Estimated by a model fitted to DFT

crystal & method & remark & result \\
\hline
ScSb(100) deposited on TaC(100) & ML-r²SCAN+rVV10 & - & work of separation per unit area 1.03 J/m² \\
LiZn(100) deposited on CaMg$_{2}$N$_{2}$(0001) & ML-r²SCAN+rVV10 & this method failed a lab check: work of separation & work of separation per unit area 1.09 J/m² \\
ZrRu(100) deposited on VB$_{2}$(10$\bar{1}$2) & ML-r²SCAN+rVV10 & - & work of separation per unit area 4.68 J/m² \\
MoB(001) deposited on In(110) & ML-r²SCAN+rVV10 & - & work of separation per unit area 1.89 J/m² \\
AuZn(100) deposited on Gd$_{2}$BiO$_{2}$(001) & ML-r²SCAN+rVV10 & - & work of separation per unit area 2.51 J/m² \\
CuAl(001) deposited on CuAlTe$_{2}$(110) & ML-r²SCAN+rVV10 & this method failed a lab check: work of separation & work of separation per unit area 1.38 J/m² \\
Cu3Au(111) on HfGeO4(112) (scheelite structure) & ML-r²SCAN+rVV10 & this method failed a lab check: a work of adhesion's change between two substrates & interface separation energy 1.54 J/m² \\
ZnSe(100) deposited on Pb$_{2}$ZrTiO$_{6}$(110) [perovskite (100)] & ML-r²SCAN+rVV10 & - & work of separation per unit area 1.09 J/m² \\
Fm-3m Pd(111) on Fm-3m La(110) & ML-r²SCAN+rVV10 & - & work of separation per unit area 3.93 J/m² \\
Imma MgB7(001) on P-3m1 TiS2(0001) & ML-r²SCAN+rVV10 & - & work of separation per unit area 1.05 J/m² \\
Fd-3m Ge (100) on P4/mmm K2PtCl4 (111) & ML-r²SCAN+rVV10 & - & work of separation per unit area 0.41 J/m² \\
MoP(0001) deposited on TaN(10$\bar{1}$1) [P$\bar{6}$m2] & ML-r²SCAN+rVV10 & - & work of separation per unit area 5.24 J/m² \\
hexagonal BN(0001) deposited on BaZrO$_{3}$(110) & ML-r²SCAN+rVV10 & - & work of separation per unit area 0.46 J/m² \\
Hf(10$\bar{1}$1) deposited on CaZrO$_{3}$(001) & ML-r²SCAN+rVV10 & this method failed a lab check: work of separation & work of separation per unit area 2.3 J/m² \\
V$_{3}$B$_{2}$(100) deposited on CoGe(100) & ML-r²SCAN+rVV10 & - & work of separation per unit area 4.42 J/m² \\
Fe$_{3}$O$_{4}$(100) deposited on NaBr(100) & ML-r²SCAN+rVV10 & this method failed a lab check: work of separation & work of separation per unit area 0.57 J/m² \\
ZnAl$_{2}$O$_{4}$(110) deposited on tetragonal BaTiO$_{3}$(110) & ML-r²SCAN+rVV10 & - & work of separation per unit area 2.82 J/m² \\
PdAs$_{2}$(100) deposited on hexagonal NbN(10$\bar{1}$0) & ML-r²SCAN+rVV10 & - & work of separation per unit area 1.12 J/m² \\
SnF$_{3}$(111) deposited on LiO(0001) & ML-r²SCAN+rVV10 & - & work of separation per unit area 1.11 J/m² \\
Ti$_{5}$Se$_{4}$(100) deposited on TiAl$_{3}$(001) & ML-r²SCAN+rVV10 & - & work of separation per unit area 1.4 J/m² \\
TiC(100) deposited on Pd$_{3}$Sn(110) & ML-r²SCAN+rVV10 & - & work of separation per unit area 2.38 J/m² \\
P6/mmm ScB2(11-20) on Im-3m Fe(111) & ML-r²SCAN+rVV10 & - & work of separation per unit area 3.93 J/m² \\
TiGe$_{2}$(010) deposited on fcc Co(100) & ML-r²SCAN+rVV10 & - & work of separation per unit area 3.6 J/m² \\
Ti(10$\bar{1}$0) deposited on Er(0001) & ML-r²SCAN+rVV10 & - & work of separation per unit area 3.14 J/m² \\
Nb$_{3}$Si(100) deposited on tetragonal MoO$_{2}$(100) & ML-r²SCAN+rVV10 & - & work of separation per unit area 3.01 J/m² \\
P42/mnm MoO2(100) on R-3c Fe2O3(01-12) & ML-r²SCAN+rVV10 & this method failed a lab check: work of separation & work of separation per unit area 2.09 J/m² \\
hexagonal Co(10$\bar{1}$0) deposited on MgSe(100) & ML-r²SCAN+rVV10 & this method failed a lab check: work of separation & work of separation per unit area 1.54 J/m² \\
TiAl(110) deposited on WB(112) & ML-r²SCAN+rVV10 & - & work of separation per unit area 4.09 J/m² \\
NbIr(110) deposited on TiB$_{2}$(10$\bar{1}$1) & ML-r²SCAN+rVV10 & - & work of separation per unit area 5.03 J/m² \\
TiGa$_{3}$(112) deposited on Ba$_{3}$SiO$_{5}$(001) & ML-r²SCAN+rVV10 & this method failed a lab check: work of separation & work of separation per unit area 1.39 J/m² \\
Nb(110) deposited on ThNi$_{2}$(10$\bar{1}$1) & ML-r²SCAN+rVV10 & - & work of separation per unit area 3.33 J/m² \\
TiTe$_{2}$(0001) deposited on Ir(100) & ML-r²SCAN+rVV10 & - & work of separation per unit area 1.89 J/m² \\